K2VGa3O8 (R3m, No. 160)
functional: ML-r²SCAN
effective mass of electrons: 10.5 m0